amorphous silicon aluminum strontium yttrium oxynitride (Al/(Si+Al+Sr+Y) = 0.33, Sr/(Si+Al+Sr+Y) = 0.09, Y/(Si+Al+Sr+Y) = 0.08, N/(N+O) = 0.06) was studied in ML-DFT-r2SCAN (remark: a learned potential made the glass), where its form. energy equals -2.97 eV/atom. a-Ga0.31Ge0.31Sb0.17Te0.21 was studied in ML-r2SCAN+D3 (remark: a learned potential made the glass), where its form. energy equals -0.11 eV/atom. amorphous silicon yttrium oxynitride (Y/(Si+Y) = 0.03, N/(N+O) = 0.37) was studied in ML-DFT-r2SCAN (remark: a learned potential made the glass), where its form. energy equals -2.13 eV/atom. Within ML-r2SCAN+D3, a-Ga0.13Ge0.2As0.26Te0.21Se0.2 (remark: a learned potential made the glass) is found to have a form. energy of -0.10 eV/atom. amorphous Ga25Sb7Se68 was studied in ML-r2SCAN+D3 (remark: a learned potential made the glass), where its form. energy equals -0.36 eV/atom. Within ML-r2SCAN+D3, a-Sb0.15Te0.18Se0.67 (remark: a learned potential made the glass) is found to have a form. energy of 0.01 eV/atom. Within ML-r2SCAN+D3, a-Si0.08As0.53Sb0.11Se0.28 (remark: a learned potential made the glass) is found to have a form. energy of -0.01 eV/atom. amorphous Ta50Si40Al10 oxide was studied in ML-DFT-r2SCAN (remark: a learned potential made the glass), where its form. energy equals -2.95 eV/atom. a-Si0.77Sc0.23O1.89 was studied in ML-DFT-r2SCAN (remark: a learned potential made the glass), where its form. energy equals -3.06 eV/atom. Within ML-r2SCAN+D3, a-S-Ga (25 at.% Ga, balance S) (remark: a learned potential made the glass) is found to have a form. energy of -0.31 eV/atom. Within ML-r2SCAN+D3, a-As0.5Sb0.06Te0.15Se0.29 (remark: a learned potential made the glass) is found to have a form. energy of 0.05 eV/atom. a-Si0.48Sr0.4Al0.12O1.54 was studied in ML-DFT-r2SCAN (remark: a learned potential made the glass), where its form. energy equals -3.15 eV/atom. Within ML-DFT-r2SCAN, a-Si0.67La0.24Sc0.09O1.84 (remark: a learned potential made the glass) is found to have a form. energy of -3.19 eV/atom. a-Sr0.61Mg0.23Y0.16O1.08 was studied in ML-DFT-r2SCAN (remark: a learned potential made the glass), where its form. energy equals -2.87 eV/atom. Within ML-DFT-r2SCAN, a-Ge0.78Y0.22O1.89 (remark: a learned potential made the glass) is found to have a form. energy of -2.41 eV/atom. Within ML-DFT-r2SCAN, amorphous silicon magnesium oxynitride (Mg/(Si+Mg) = 0.4, N/(N+O) = 0.37) (remark: a learned potential made the glass) is found to have a form. energy of -2.19 eV/atom.